Surrogate-model predictions

Q: What does ML-r²SCAN+rVV10 give for P-3m1 CaMg2As2(10-11) on Pnnm CaCl2(110)?
A: The interfacial work of separation is 0.33 J/m^2.

Q: What does ML-r²SCAN+rVV10 give for cubic CdF₂ (110)/monoclinic Sr₂B₂O₅ (101)?
A: The interfacial work of separation is 1.08 J/m^2.

Q: What does ML-r²SCAN+rVV10 give for Fm-3m MgO(100) on Pm-3m K3AuO(100)?
A: The interfacial work of separation is 0.29 J/m^2.

Q: What does ML-r²SCAN+rVV10 give for I4/mcm Mo5Si3(100) on Fd-3m YNi2(100)?
A: The interfacial work of separation is 4 J/m^2.

Task: estimate the ML-r²SCAN+rVV10 result for body-centered tetragonal In (001)/tetragonal TiAlN₂ (110) [rock salt (100)].
Answer: interfacial work of separation 0.85 J/m^2

Q: What does ML-r²SCAN+rVV10 give for orthorhombic Zr₂Se (100)/cubic HfO₂ (110) (remark: this method failed a lab check: work of separation)?
A: The interfacial work of separation is 1.52 J/m^2.

Task: estimate the ML-r²SCAN+rVV10 result for Fd-3m MgCu2(111) on P4/nmm LaCuOSe(101) (remark: this method failed a lab check: work of separation).
Answer: interfacial work of separation 1.38 J/m^2

Task: estimate the ML-r²SCAN+rVV10 result for cubic TiN (100)/anti-ThCr2Si2-type Gd₂BiO₂ (001).
Answer: interfacial work of separation 2.05 J/m^2

Task: estimate the ML-r²SCAN+rVV10 result for hexagonal Ho (10-11)/hexagonal TaB₂ (0001).
Answer: interfacial work of separation 4.28 J/m^2

Q: What does ML-r²SCAN+rVV10 give for orthorhombic Co₂Si (100)/hexagonal Be (10-10)?
A: The interfacial work of separation is 5.1 J/m^2.

Task: estimate the ML-r²SCAN+rVV10 result for Pm-3m HoHg(110) on Pm-3m ScPt(111).
Answer: interfacial work of separation 2.68 J/m^2

Q: What does ML-r²SCAN+rVV10 give for orthorhombic Y₄C₅ (110)/monoclinic PbTi₃O₇ (001) (remark: this method failed a lab check: work of separation)?
A: The interfacial work of separation is 2.25 J/m^2.